Rough figures, taken from calculations and perturbed at random

Formula	Space group	System	Method	Remark	Complex binding energy (> 0 is attractive) for V_Hf^{×} + V_O^{••} -> (V_Hf-V_O)^{••} [eV]
monoclinic HfO2	P21/c	nearest-neighbor V_Hf–V_O pair	approximate DFT-HSE06	the host may rearrange around v_Hf–v_O(+2); a lower state of v_Hf–v_O(+2) may be missing; the host may rearrange around v_Hf(0)	-0.19